Estimated by a model fitted to DFT

When Mo at a site normally held by Zr immediately neighbouring the Zr interstitial in m-ZrO2 is calculated with estimated HSE06 (remark: shallow levels aren't counted), the energy of the -2/-3 transition below the conduction band bottom is 0.05 eV. When interstitial C next to interstitial Co in 4H-SiC is calculated with estimated HSE06, the binding energy of the -1 complex is 2.49 eV. When a nearest-neighbor pair of substitutional Te on the N sublattice and O replacing a N atom in wurtzite GaN is calculated with ML-predicted HSE06, the binding energy (positive if they attract) (between neutral defects) is -0.11 eV. We ran surrogate HSE06 on Na on Hf's site next to interstitial Cr in HfO2 (Pca21) and found that its binding energy (attraction positive) for Na_Hf(-3) + Cr_i(-1) → Na_Hf–Cr_i(-4) is 0.04 eV. When an extra N atom between lattice sites as a nearest neighbour of Mo occupying one Al site in wurtzite AlN (P63mc) is calculated with ML-predicted HSE06 (remark: shallow levels aren't counted), the transition level above valence band (+2/+1) is 1.41 eV. When the Mo_Al-Sb_Al complex in α-Al2O3 is calculated with ML-estimated HSE06, the defect-pair binding energy for Mo_Al(-1) + Sb_Al(0) → Mo_Al–Sb_Al(-1) is 0.83 eV. We ran estimated hybrid DFT (HSE06) on Ge on Si's site next to interstitial vanadium (V, which isn't a vacancy) in diamond cubic Si (Fd-3m) and found that its E<sub>bind</sub> for Ge<sub>Si</sub><sup>×</sup> + vanadium<sub>i</sub><sup>••</sup> → (Ge<sub>Si</sub>–vanadium<sub>i</sub>)<sup>••</sup> (positive means attraction) is 0.01 eV. We ran surrogate HSE06 on Hf occupying one Ga site and the V_Ga defect on neighbouring sites in zinc-blende GaAs (remark: shallow levels aren't counted) and found that its transition level above valence band (0/-1) is 0.21 eV. When Hf substituting for Ga next to Hf at a site normally held by Ga in β-Ga2O3 is calculated with surrogate HSE06, the pair binding energy for a Fermi level at the conduction band's bottom is -0.32 eV.